Compound	Space group	System	Theory	Average LTC at 300 K excluding isotope scattering, from r2SCAN Boltzmann transport calculations [W/(m·K)]
BiTlFr4Sb4	Pnma	temperature: 300	ML-r2SCAN+rVV10	0.240